Estimates, from a fitted model

Columns: ML-estimated optical dielectric constant; ML-estimated Debye temperature [K]
GeN: 6.2, 433
Pr2GeO4: 4.6, 340
YbV0.98P0.02O4: 3.9, 426
iodine trifluoride (IF3) (P21/c): 2.9, 174
Zr2CoY2InO10: 4.3, 481
Mg6ZnO7: 3.1, 820
C0.08N0.92: 2.5, 200
MnBi0.2Sb1.8Te4 (R-3m): 31, 168
Sb2S3O14: 2.8, 369
osmium tetrafluoride (OsF4): 3.6, 223
gold triiodide (AuI3): 11, 104
ScTiO3: 4.6, 583
CuS2O7: 2.7, 318
MgC4Au2N4: 3.8, 199
As1.182RuS0.788: 17, 460
Dy2CuO4: 5.8, 382